ML-r²SCAN+rVV10 gives melt-quenched amorphous Ge0.69Ba0.31O1.69 (remark: a learned potential made the glass) a cation coordination number (mean) of 5.31.

ML-r²SCAN+rVV10 gives melt-quenched amorphous hafnium zirconium aluminum oxynitride (Hf0.35Zr0.35Al0.3O1.662N0.125) (remark: a learned potential made the glass) a cation coordination number (mean) of 5.86.